Output of a DFT surrogate:

Calculations on the TaU$_{2}$Te$_{4}$(11$\bar{2}$) surface [C2/m, no. 12] with ML-r2SCAN yield a surface formation energy of 0.45 J m⁻².
With ML-PBEsol + SOC, we obtain for ScTaN [P3m1, no. 156] a room-temperature resistivity of 37.7 μΩ·cm.